Surrogate-model predictions

compound; symmetry; system; method; remark; result
hexagonal boron nitride; -; boron-site beryllium neighboring nitrogen-site selenium (Be_B–Se_N); surrogate hybrid DFT (HSE06); -; binding energy Eb for neutral pair from neutral constituents (positive = bound) 5.99 eV
HZO (HfZrO₄); Pc; hafnium-site iron neighboring an interstitial lithium atom (Fe_Hf–Liᵢ), ordered mixed crystal; ML-estimated hybrid DFT (HSE06); -; binding energy Eb for Fe_Hf[-] + Liᵢ[+] ⇌ (Fe_Hf–Liᵢ)[0] (positive = bound) 0.54 eV
ferroelectric orthorhombic hafnium oxide; -; hafnium-site tungsten neighboring the hafnium vacancy (W_Hf–V_Hf); ML-estimated hybrid DFT (HSE06); shallow levels aren't counted; charge-state transition level (3-/4-) referenced to the VBM 4.37 eV
cubic diamond (carbon); -; beryllium at a substitutional site neighboring an interstitial potassium atom (Be_C–Kᵢ); surrogate hybrid DFT (HSE06); -; binding energy Eb for Be_C[0] + Kᵢ[+] ⇌ (Be_C–Kᵢ)[+] (positive = bound) 2.2 eV
antiferrodistortive strontium titanate; -; titanium-site rhenium neighboring titanium-site scandium (Re_Ti–Sc_Ti); surrogate hybrid DFT (HSE06); -; binding energy Eb for Re_Ti[2+] + Sc_Ti[-] ⇌ (Re_Ti–Sc_Ti)[+] (positive = bound) 0.05 eV
wurtzite zinc oxide; -; zinc-site silver neighboring zinc-site iron (Ag_Zn–Fe_Zn); surrogate hybrid DFT (HSE06); -; binding energy Eb for neutral pair from neutral constituents (positive = bound) 1.31 eV
θ-alumina; -; interstitial arsenic diffusion, charge state +1; surrogate DFT (r2SCAN); -; migration barrier 0.47 eV
2H-tungsten diselenide; P6₃/mmc; tungsten-site scandium neighboring tungsten-site tantalum (Sc_W–Ta_W); surrogate hybrid DFT (HSE06); -; binding energy Eb for Sc_W[+] + Ta_W[-] ⇌ (Sc_W–Ta_W)[0] (positive = bound) 0.6 eV
wurtzite AlN; P63mc; Ge on Al's site next to W on Al's site; estimated hybrid DFT (HSE06); shallow levels aren't counted; charge-state transition level (-/2-) under the CBM 0.35 eV
3C-silicon carbide; -; interstitial iron diffusion, charge state +1; estimated DFT (r2SCAN); -; migration barrier 2.51 eV
zinc blende ZnS; -; Ag on the Zn site complexed with B on the Zn site; estimated hybrid DFT (HSE06); shallow levels aren't counted; charge-state transition level (+/0) referenced to the VBM 0.32 eV
tetragonal zirconia; -; interstitial chromium diffusion, charge state +3; ML-predicted DFT (r2SCAN); -; migration barrier 2.23 eV
SiGe; F-43m; S migration by the interstitial mechanism, ordered zinc-blende, charge -2; ML-estimated DFT (r2SCAN); -; migration barrier 1.24 eV
beta-gallium oxide; -; gallium-site strontium neighboring gallium-site zinc (Sr_Ga–Zn_Ga); ML-hybrid DFT (HSE06); shallow levels aren't counted; charge-state transition level (-/2-) referenced to the VBM 1.63 eV
rhombohedral lanthanum aluminate; R3̄c; lanthanum-site hafnium neighboring lanthanum-site strontium (Hf_La–Sr_La); ML-hybrid DFT (HSE06); -; binding energy Eb for Hf_La[+] + Sr_La[0] ⇌ (Hf_La–Sr_La)[+] (positive = bound) 0.23 eV
diamond cubic Si; Fd-3m; P on Si's site next to interstitial H; ML-estimated hybrid DFT (HSE06); -; binding energy Eb for neutral pair from neutral constituents (positive = bound) 1.45 eV
sinoite (disilicon dinitride oxide); -; silicon-site titanium neighboring the oxygen vacancy (Ti_Si–V_O); ML-predicted hybrid DFT (HSE06); -; binding energy Eb for Ti_Si[0] + V_O[0] ⇌ (Ti_Si–V_O)[0] (positive = bound) 0.85 eV
germanium-I; -; chlorine at a substitutional site neighboring zinc at a substitutional site (Cl_Ge–Zn_Ge); ML-estimated hybrid DFT (HSE06); -; binding energy Eb for neutral pair from neutral constituents (positive = bound) 2.79 eV
zincblende aluminum arsenide; -; vacancy-assisted diffusion of substitutional zirconium on aluminum sites, charge state -2; ML-estimated DFT (r2SCAN); -; migration barrier 1.95 eV
cuprite cuprous oxide; -; interstitial tantalum diffusion, charge state +2; ML-DFT (r2SCAN); -; migration barrier 0.83 eV
wurtzite gallium nitride; -; nitrogen-site sulfur neighboring an interstitial copper atom (S_N–Cuᵢ); ML-predicted hybrid DFT (HSE06); shallow levels aren't counted; charge-state transition level (2+/0) referenced to the VBM 2.57 eV
fluorite calcium fluoride; -; fluorine-site carbon neighboring an interstitial carbon atom (C_F–Cᵢ); ML-hybrid DFT (HSE06); shallow levels aren't counted; charge-state transition level (-/2-) referenced to the VBM 7.51 eV
zircon-type hafnium silicate; -; vacancy-assisted diffusion of substitutional arsenic on oxygen sites, charge state -1; ML-DFT (r2SCAN); -; migration barrier 3.92 eV
CdTe; F-43m; B migration by the interstitial mechanism, zinc-blende, charge -1; ML-estimated DFT (r2SCAN); -; migration barrier 0.76 eV